H5 Sr1 Yb1's room-temperature ML-estimated atomic volume is 11.8 Å³.
LaCdIn3Te5S2's room-temperature ML-estimated atomic volume is 30 Å³.